Estimates for ideal, clean interfaces

{"compound": "B(011̄2) on a MgSiN₂(010) substrate", "method": "surrogate r²SCAN+rVV10", "W_sep [J/m²]": 3.86}